Surrogate-model predictions

Formula & Space group & System & Functional & Result \\
\hline
diamond-cubic Ge & Fd-3m & Zn on Ge's site next to interstitial Cu & surrogate HSE & binding energy (positive if they attract) (Zn_Ge(-2) + Cu_i(+1) → Zn_Ge–Cu_i(-1)) 0.77 eV \\
4H-carborundum & - & palladium incorporated on the silicon sublattice complexed with arsenic incorporated on the silicon sublattice (Pd$_{\mathrm{Si}}$–As$_{\mathrm{Si}}$) & estimated HSE & binding energy (positive if they attract) (As_Si(+1) + Pd_Si(-1) → As_Si–Pd_Si(0)) 0.44 eV \\
2H-tungsten(IV) selenide & P6$_3$/mmc, no. 194 & tantalum incorporated on the tungsten sublattice complexed with arsenic incorporated on the tungsten sublattice (Ta$_{\mathrm{W}}$–As$_{\mathrm{W}}$) & ML-HSE & binding energy (positive if they attract) (Fermi level at mid-gap) -0.4 eV \\
rutile germanium oxide & - & zinc incorporated on the germanium sublattice complexed with magnesium incorporated on the germanium sublattice (Zn$_{\mathrm{Ge}}$–Mg$_{\mathrm{Ge}}$) & ML-predicted HSE & binding energy (positive if they attract) (Mg_Ge(-1) + Zn_Ge(0) → Mg_Ge–Zn_Ge(-1)) 1.08 eV \\